Surrogate-model predictions

We ran estimated r2SCAN+rVV10 on the NiGe (111)–Al (111) interface (remark: this method has passed no lab check, and failed one on pairs that react) and found that its work of interfacial separation per unit area is 2.1 J/m².
We ran estimated r2SCAN+rVV10 on Ti8C5 (0001) [R-3m] deposited on TiB (101) [Pnma] and found that its interface separation energy is 4.5 J/m².
When P42/mnm CrO2(110) on P-3m1 PtTe2(0001) is calculated with estimated r2SCAN+rVV10, the interface separation energy is 0.7 J/m².
When In (101) [I4/mmm] deposited on AgBr (110) [Fm-3m] is calculated with estimated r2SCAN+rVV10 (remark: this method failed a lab check: work of separation), the interface separation energy is 0.8 J/m².
When HgPo (100) [Fm-3m] deposited on MgO (100) [Fm-3m] is calculated with estimated r2SCAN+rVV10 (remark: this method failed a lab check: work of separation), the interface separation energy is 0.5 J/m².
When Nb3Au (111) [Pm-3n] deposited on VTc (111) [Pm-3m] is calculated with estimated r2SCAN+rVV10, the interface separation energy is 5.8 J/m².
When NdMg2 (110) [Fd-3m] deposited on Co (111) [Fm-3m] is calculated with estimated r2SCAN+rVV10, the interface separation energy is 2.9 J/m².
When Mo2B (101) [I4/mcm] deposited on Ta2GaC (0001) [P6_3/mmc] is calculated with estimated r2SCAN+rVV10, the interface separation energy is 5.5 J/m².
When F-43m ZnSe(100) on F-43m GaP(110) is calculated with estimated r2SCAN+rVV10, the interface separation energy is 0.9 J/m².
We ran estimated r2SCAN+rVV10 on PdTe (10-10) [P6_3/mmc] deposited on Re (10-10) [P6_3/mmc] and found that its interface separation energy is 2.8 J/m².
When the KMgF3 (110)–Ca (111) interface is calculated with estimated r2SCAN+rVV10 (remark: this method failed a lab check: a work of adhesion's change between two substrates), the work of interfacial separation per unit area is 0.6 J/m².
We ran estimated r2SCAN+rVV10 on Au (111) [Fm-3m] deposited on Ti (10-10) [P6_3/mmc] and found that its interface separation energy is 4 J/m².